Predictions of a model fitted to DFT (not first-principles results).

tungsten carbide-structured MoC(101̄1) with a NiAl(110) overlayer | ML-r2SCAN+rVV10 (remark: this method failed a lab check) | work of separation 3.22 J/m²
rhombohedral oxyfluoride-structured YOF(0001) with an Au(111) overlayer | ML-r2SCAN+rVV10 (remark: this method failed a lab check) | work of separation 0.44 J/m²
Al₂O₃(011̄2) (corundum type) with a Na(110) overlayer | ML-r2SCAN+rVV10 (remark: this method failed a lab check) | work of separation 0.76 J/m²
scheelite-structured LiYF₄(101) with a Ni(001) overlayer | ML-r2SCAN+rVV10 (remark: this method failed a lab check) | work of separation 0.63 J/m²
ZrO₂(1̄11) (baddeleyite type) with a La(111) overlayer | ML-r2SCAN+rVV10 (remark: this method failed a lab check) | work of separation 1.67 J/m²
orthorhombic perovskite-structured LaScO₃(001) with an Au(111) overlayer | ML-r2SCAN+rVV10 (remark: this method failed a lab check) | work of separation 0.90 J/m²
Ru-terminated caesium chloride-structured RuSi(111) with a TiN(001) overlayer | ML-r2SCAN+rVV10 (remark: this method failed a lab check) | work of separation 2.09 J/m²
Co2Si-structured Ni₂Si(210) with a Re(0001) overlayer | ML-r2SCAN+rVV10 (remark: this method failed a lab check) | work of separation 4.59 J/m²
rutile-structured RuO₂(100) with a Sr(111) overlayer | ML-r2SCAN+rVV10 (remark: this method failed a lab check) | work of separation 3.64 J/m²
Nb(110) on Zr-ended ZrB2(0001) (aluminium diboride structure) | ML-r2SCAN+rVV10 (remark: this method failed a lab check) | work of separation 4.26 J/m²
zircon-structured ScPO₄(100) with a CuZn(110) overlayer | ML-r2SCAN+rVV10 (remark: this method failed a lab check) | work of separation 0.55 J/m²
rock salt-structured TiN(001) with a Cu(001) overlayer | ML-r2SCAN+rVV10 (remark: this method failed a lab check) | work of separation 1.93 J/m²
wurtzite-structured GaN(101̄0) with a Ru(0001) overlayer | ML-r2SCAN+rVV10 (remark: this method failed a lab check) | work of separation 2.53 J/m²
Al-terminated 211 MAX-structured Ta₂AlC(0001) with a Pd(001) overlayer | ML-r2SCAN+rVV10 (remark: this method failed a lab check) | work of separation 5.01 J/m²
RuAl(110) on Si-ended CoSi(111) (FeSi structure) | ML-r2SCAN+rVV10 (remark: this method failed a lab check) | work of separation 3.85 J/m²
molybdenum disilicide-structured MoSi₂(101) with a CuAu(101) overlayer | ML-r2SCAN+rVV10 (remark: this method failed a lab check) | work of separation 2.87 J/m²
rhombohedral oxyfluoride-structured YOF(0001) with a TiAl(101) overlayer | ML-r2SCAN+rVV10 (remark: this method failed a lab check) | work of separation 0.54 J/m²
ζ-Fe2N-structured W₂C(111) with a NiAl(110) overlayer | ML-r2SCAN+rVV10 (remark: this method failed a lab check) | work of separation 3.06 J/m²
NiAl(110) on Si-ended La2SiO5(010) (X1 oxyorthosilicate structure) | ML-r2SCAN+rVV10 (remark: this method failed a lab check) | work of separation 0.92 J/m²
Fe(110) on Ta2O5(110) (B-type pentoxide structure) | ML-r2SCAN+rVV10 (remark: this method failed a lab check) | work of separation 1.57 J/m²
K2NiF4-structured Sr₂TiO₄(001) with a Fe(110) overlayer | ML-r2SCAN+rVV10 (remark: this method failed a lab check) | work of separation 1.24 J/m²
Sc-terminated aluminium diboride-structured ScB₂(0001) with an Au(001) overlayer | ML-r2SCAN+rVV10 (remark: this method failed a lab check) | work of separation 4.05 J/m²
α-MoB-structured WB(112) with a Pt(001) overlayer | ML-r2SCAN+rVV10 (remark: this method failed a lab check) | work of separation 4.66 J/m²
ilmenite-structured ZnTiO₃(0001) with a Zn(0001) overlayer | ML-r2SCAN+rVV10 (remark: this method failed a lab check) | work of separation 0.81 J/m²
rock salt-structured VC(001) with a Nb(110) overlayer | ML-r2SCAN+rVV10 (remark: this method failed a lab check) | work of separation 4.04 J/m²
Nb(110) on BaWO4(001) (scheelite structure) | ML-r2SCAN+rVV10 (remark: this method failed a lab check) | work of separation 1.42 J/m²
C40-structured TaSi₂(0001) with a Fe(110) overlayer | ML-r2SCAN+rVV10 (remark: this method failed a lab check) | work of separation 4.77 J/m²
B-terminated aluminium diboride-structured VB₂(0001) with a Pt(001) overlayer | ML-r2SCAN+rVV10 (remark: this method failed a lab check) | work of separation 4.39 J/m²
TiN(001) on LaOBr(001) (matlockite structure) | ML-r2SCAN+rVV10 (remark: this method failed a lab check) | work of separation 0.32 J/m²
rock salt-structured KCl(001) with a Cd(0001) overlayer | ML-r2SCAN+rVV10 (remark: this method failed a lab check) | work of separation 0.27 J/m²
Pt-terminated delafossite-structured PtCoO₂(0001) with a RuAl(110) overlayer | ML-r2SCAN+rVV10 (remark: this method failed a lab check) | work of separation 5.61 J/m²
ZrO₂(100) (polar orthorhombic hafnia type) with a Rh(111) overlayer | ML-r2SCAN+rVV10 (remark: this method failed a lab check) | work of separation 1.61 J/m²